These calculated values have been blurred a little, so none is exact

We ran approximate HSE on a Zr–Mg defect pair (ZrSc–MgSc) in cubic Sc2O3 and found that its pair binding energy (energy released on pairing) for Mg_Sc⁻¹ + Zr_Sc⁺¹ ⇌ (Mg_Sc–Zr_Sc)⁰ is 0.35 eV.